Calculated results with some random noise added

formula  space group  system  functional  association energy (energy cost of separating the pair) for C_O′′ + Sr_Hf′′ → (C_O-Sr_Hf)′′′′ [eV]
ZrHfO4  Pc, No. 7  C_O-Sr_Hf pair, compositionally ordered alloy  approximate HSE06  -1.5